Estimates for ideal, clean interfaces

{"formula": "Pm-3m SrTl(110)/Pm-3m TaIr3(110)", "xc": "ML-r2SCAN+rVV10", "separation work [J m⁻²]": 3.39}
{"formula": "I4/mmm HfH2(101)/Cmc21 SrBi2Ta2O9(100)", "xc": "ML-r2SCAN+rVV10", "remark": "this method failed a lab check: work of separation", "separation work [J m⁻²]": 2.47}
{"formula": "Fm-3m TiN(100)/I4/mmm PbF4(001)", "xc": "ML-r2SCAN+rVV10", "remark": "this method failed a lab check: work of separation", "separation work [J m⁻²]": 2.74}
{"formula": "P42/mnm MoO2(101)/P63/mmc MnTe(10-12)", "xc": "ML-r2SCAN+rVV10", "remark": "this method failed a lab check: work of separation", "separation work [J m⁻²]": 1.26}
{"formula": "P42/nmc Nb4O5(100)/P-6m2 GaSe(0001)", "xc": "ML-r2SCAN+rVV10", "remark": "this method failed a lab check: work of separation", "separation work [J m⁻²]": 0.72}
{"formula": "P21/m Ta2Se3(10-1)/P-62m SrP(10-10)", "xc": "ML-r2SCAN+rVV10", "remark": "this method failed a lab check: work of separation", "separation work [J m⁻²]": 0.89}
{"formula": "Im-3m Na(111)/Pbcn W2C(010)", "xc": "ML-r2SCAN+rVV10", "separation work [J m⁻²]": 1.88}
{"formula": "Im-3m Ta(110) on I4/mmm Ca4As2O(001)", "xc": "ML-r2SCAN+rVV10", "remark": "this method failed a lab check: work of separation", "separation work [J m⁻²]": 1.42}